# Properties predicted by machine learning for real and hypothetical materials (not simulated directly)

Within ML-r2SCAN+rVV10, amorphous Ge27Pb45Se28 (remark: a learned potential made the glass) is found to have a density of 7.05 g/cm³.
a nickel monoaluminide (110)/lithium niobate (11−20) stack was studied in ML-r2SCAN+rVV10 with HSE06 band edges, where its electron barrier equals 0.75 eV.